Machine-learning estimates, not calculations

crystal  symmetry  case  theory  reaction energy gain for Be_Hf(-2) + v_Hf(0) → Be_Hf–v_Hf(-2) [eV]
monoclinic HfO2  P21/c  beryllium at a hafnium site next to the hafnium vacancy  ML-HSE06  1.1